Machine-learning estimates, not calculations

Crystal; System; Theory; Remark; Result
monoclinic HfO2; nearest-neighbour pair of As at a site normally held by O and one C atom in place of a host Hf atom; ML-estimated HSE06; -; fixed-charge binding energy for As_O(-1) + C_Hf(-2) → As_O–C_Hf(-3) 1.85 eV
SiC; Zn interstitial carrying total charge 0, 3C; ML-HSE06; -; migration barrier 1.45 eV
α-quartz SiO2; beryllium replacing a silicon atom next to an extra, interstitial fluorine atom; estimated HSE06; shallow levels aren't counted; +1/0 level, VBM-referenced 0.74 eV
α-Al2O3; Al vacancy and substitutional Fe on the Al site on neighbouring sites; estimated HSE06; -; binding energy (positive if they attract) (between neutral defects) 1.02 eV
wurtzite GaN; fluorine atom at an interstitial site beside a hafnium atom occupying a gallium site; estimated HSE06; -; association energy for Hf_Ga(+1) + F_i(0) → Hf_Ga–F_i(+1) 0.58 eV